# Properties predicted by machine learning for real and hypothetical materials (not calculations)

La3S4 deposited on SiGe(001)
functional: ML-r²SCAN
interface energy: 0.81 J/m²

Y2CBr2 in #166
functional: ML-r2SCAN and r2SCAN+rVV10
electronic permittivity: 6.75

HfPdSn(110) on bismuth ferrite (11-20)
functional: ML-r2SCAN+rVV10
remark: this method failed a lab check
work of separation: 3.15 J/m²

(010) WTeBr9 surface in #11
functional: ML-r2SCAN+U+rVV10
ionization potential: 6.53 eV

(103) LaYAu2Bi4 surface in #99
functional: ML-r2SCAN+rVV10
work function: 4.05 eV

Pd2SbTe2 in #194
functional: ML-HSE
predicted band gap: 0.00 eV

amorphous Si62Sr16Ta14Sc8 oxide
functional: an ML model of a learned potential
density: 3.51 g/cm³

Ta2Co4CuRu3Pt4 in #15
functional: ML-r²SCAN
plasma frequency: 2.98 eV